A fitted model's guesses

Calculations on nitrogen substituting for oxygen in rhombohedral Lu3 O6 Sc1 (R$\bar{3}$) with ML-r2SCAN with HSE06 band edges (remark: further charges may be stable) yield an E(1+/0) - E$_{VBM}$ of 1.58 eV.
Calculations on Cl on S's site in Al4(P2S6)3 (C2) with ML-r2SCAN+rVV10 with HSE06 band edges (remark: further charges may be stable) yield an E(1+/0) - E$_{VBM}$ of 1.85 eV.
Calculations on chromium substituting for magnesium in orthorhombic Br4 Li2 Mg1 (Cmmm) with ML-DD-RSH-CAM (remark: further charges may be stable) yield an E(1+/0) - E$_{VBM}$ of 2.36 eV.
Calculations on a native arsenic interstitial in orthorhombic As1 Cu1 O2 (Pbcm) with ML-hybrid DFT (HSE06) (remark: further charges may be stable) yield an E(1+/0) - E$_{VBM}$ of 1.13 eV.